Estimates, from a fitted model

For each compound: ML-estimated band gap [eV]; ML-estimated bulk modulus B [GPa]; ML-estimated enthalpy of formation [eV/atom]
ErAgPd$_{2}$S$_{4}$: 1.28, 80, -0.94
SrNb$_{2}$P$_{2}$O$_{11}$: 3.46, 65, -2.85
Ca$_{3}$HoRhSe$_{6}$: 1.24, 60, -1.72
Cu$_{2}$GeMgO$_{2.23}$S$_{1.77}$: 2.51, 90, -1.29
Ho$_{2}$FeS$_{4}$: 1.51, 77, -1.81
Sr0.96Pb0.04Al2P2O7: 5.89, 65, -3.04
CaTi$_{0.4}$Zr$_{0.6}$N$_{2}$: 1.76, 140, -1.64
KNbMoO$_{6}$: 3.30, 57, -2.40